Surrogate-model predictions

Task: estimate the ML-estimated r²SCAN+rVV10 result for I4/mcm W2B (001) with a P4/nmm PaAs2 (001) overlayer.
Answer: separation work 4.11 J m-2